Rough figures, taken from calculations and perturbed at random

We ran approximate HSE06 hybrid DFT on La on Hf's site next to Y on Zr's site in HfZrO4 (space group Pc) (an ordered alloy) and found that its transition level above valence band (0/-2) is 1.15 eV.
We ran approximate HSE06 hybrid DFT on Hf on Al's site next to Sc on Al's site in wurtzite AlN (space group P63mc) and found that its transition level above valence band (0/-1) is 5.65 eV.
When nitrogen at the oxygen position neighboring a vacancy on the oxygen sublattice in monoclinic zirconia (space group P2₁/c, monoclinic) is calculated with approximate HSE06 hybrid DFT, the transition level above valence band (0/-1) is 4.24 eV.
When beryllium at the aluminum position neighboring a vacancy on the arsenic sublattice in zincblende aluminum arsenide is calculated with approximate HSE06 hybrid DFT (remark: the host may rearrange around Be_Al–v_As(-2)), the transition level above valence band (-1/-2) is 1.47 eV.